README: all listed values are machine-learned estimates of what the stated method would give and should not be cited as calculations or measurements. Some random noise has been added.

For reference, the ML-r2SCAN segregation energy (dopant energy at the best interface site minus that inside the semiconductor) for ScNiSi on Si(111) with the P_Si substitutional defect at the interface (remark: an idealized interface) is -1.67 eV.
The table lists the ML-r2SCAN segregation energy (best interface site versus semiconductor bulk, negative values favour pile-up) for an interstitial tungsten atom at the TiN/Si(111) interface (remark: an idealized interface) as -2.9 eV.
For an interface between a-Zr0.8Sc0.2O1.9 and Ge(001) containing bismuth on the Ge sublattice (remark: an idealized interface; a learned potential made the glass), ML-r2SCAN gives the segregation energy as -0.1 eV.
The short answer is that the ML-r2SCAN energy of segregation (dopant at the optimal interface site minus dopant in the semiconductor) for an extra chlorine atom between lattice sites at the a-Ti0.6Zn0.4O1.6/SiGe(001) interface (remark: an idealized interface; a learned potential made the glass) is -4.0 eV.
For interstitial platinum in the interfacial region of Zr2Si (relaxed from COD 2310931)/Si(111) (remark: an idealized interface), we find the ML-r2SCAN energy of segregation (dopant at the optimal interface site minus dopant in the semiconductor) to be -2.5 eV.
With the ML-r2SCAN functional, the segregation energy (minimum dopant energy over interface sites minus its energy within the semiconductor) for a single ruthenium interstitial at the junction of PdCu3 and Si(110) (remark: an idealized interface) works out to -2.1 eV.
With exchange and correlation described by ML-r2SCAN, the best-site segregation energy for the Ti2Pd/SiGe(001) interface with aluminum at a site normally held by Si (remark: an idealized interface) is -1.03 eV.
Based on ML-r2SCAN, the interfacial dopant segregation energy for an interface between a-Hf0.7Al0.3O1.59N0.18 and SiGe(001) containing one arsenic atom in place of a host Si atom (remark: an idealized interface; a learned potential made the glass) is estimated at about -0.10 eV.
In this work, the interfacial dopant segregation energy for an interface between a-Zr0.9Y0.1O1.95 and Si(001) containing tantalum at an interstitial site (remark: an idealized interface; a learned potential made the glass) at the ML-r2SCAN level is about -0.4 eV.
